Machine-learning estimates, not calculations

ML-predicted r2SCAN+rVV10 run on TiGa₃(001) (I4/mmm) deposited on YPtSb(110) (F-43m) (remark: this method failed a lab check: work of separation) finished: ideal work of separation (W_sep) = 2.2 J/m^2
ML-predicted r2SCAN+rVV10 run on RbCl(100) (Fm-3m) deposited on MgTe(10-10) (P6₃mc) finished: ideal work of separation (W_sep) = 0.4 J/m^2
ML-predicted r2SCAN+rVV10 run on Ti₂C(100) (Fd-3m) deposited on PrMg(100) (Pm-3m) finished: ideal work of separation (W_sep) = 2.1 J/m^2
ML-predicted r2SCAN+rVV10 run on Rh(100) (Fm-3m) deposited on AgAlS₂(103) (I-42d) (remark: this method failed a lab check: work of separation) finished: ideal work of separation (W_sep) = 2.6 J/m^2